hexagonal ScPtSn in P-62m, hexagonal, (11-21) slab | ML-RPBE | adsorption energy of OH by RPBE: -1.38 eV
GaGeSeS glass (atomic ratio Ga:Ge:Se:S = 4:19:24:53) | ML-r2SCAN+D3 (remark: a learned potential made the glass) | formation energy: -0.16 eV/atom
AlP(110) with a Ti2AlN overlayer | ML-r2SCAN meta-GGA | interface energy: -0.01 J/m²
rhombohedral Tl2CoAs4Ir3 in R3m, rhombohedral | ML-GGA-PBEsol | bulk modulus: 100 GPa
Sn16.5In15.8Ga4.4O63.3 glass | ML-r2SCAN+rVV10 (remark: a learned potential made the glass) | formation energy: -1.79 eV/atom
NbSi2 in P6222, Si and Nb on each other's sites, charge: 0 | ML-r2SCAN meta-GGA | energy to exchange two nearby atoms: 4.93 eV
monoclinic HfGe5N4 in C2/m, monoclinic, (11-2) slab | ML-r2SCAN meta-GGA | work function: 4.31 eV
trigonal CsKReF6 in P-31c, trigonal | ML-r2SCAN meta-GGA | mean electron mass: 26.0 electron masses
K2BeSiS4 in P2/c, (010) surface | ML-r2SCAN+rVV10 | surface energy: 0.29 J/m²
Si27.9Al6.5O65.6 glass | ML-HSE06 hybrid DFT (remark: a learned potential made the glass) | predicted gap with tail states: 6.12 eV
hexagonal GdICl in P63mc, hexagonal | ML-r2SCAN+rVV10 | bulk modulus: 23.6 GPa
Li3Sc2(BO3)3 in P21/c | ML-r2SCAN meta-GGA | bulk modulus: 104 GPa
In0.5Ga0.5As0.9375P0.0625/AlAs0.75Sb0.25 on InP(110) | ML-HSE06 + spin-orbit coupling (remark: this method failed a lab check) | hole barrier from the first layer into the second: 0.14 eV
tetragonal LaRuZrO in P4/nmm, tetragonal | ML-HSE06 hybrid DFT | predicted band gap: 0.00 eV
amorphous Mg45Si33B12Cu10 oxide | ML-r2SCAN with HSE06's shift (remark: a learned potential made the glass; this method failed a lab check) | predicted Tauc gap: 4.84 eV
amorphous Ti57Si43 oxide | ML-HSE06 hybrid DFT (remark: a learned potential made the glass) | predicted gap with tail states: 4.31 eV
AlN/Ga0.875In0.125N heterojunction (substrate: AlN(10−10)) | ML-HSE06 + spin-orbit coupling (remark: this method failed a lab check) | electron barrier from the first layer into the second: -1.58 eV
Ba5Os3O15I in P63cm | ML-r2SCAN meta-GGA | bulk modulus: 56 GPa
Sc2PS in R-3m | ML-r2SCAN+rVV10 | bulk modulus: 105 GPa
RbNdS2(0001) [R-3m]/BN(100) [F-43m] junction | ML-r2SCAN+rVV10 with HSE06 band edges (remark: 4f levels left out) | valence offset (film less substrate): 3.44 eV
hexagonal UN2 in P63/mmc, hexagonal, T = 300 K | ML-r2SCAN meta-GGA | isotopically pure lattice thermal conductivity: 24.3 W/(m K)
LiVGeO3F4 in Cmmm, at 300 K | ML-r2SCAN+rVV10 | isotopically pure lattice thermal conductivity: 4.8 W/(m K)
tetragonal BeCdSn2As4 in I-4, tetragonal, Sn-site Rh, growth conditions giving the lowest defect formation energy | ML-r2SCAN+rVV10 with HSE06 band edges (remark: further charges may be stable) | formation energy with Fermi level in mid gap: 2.30 eV
rhombohedral CdBaF6 in R-3, rhombohedral | ML-r2SCAN and HSE06 | static permittivity: 10.2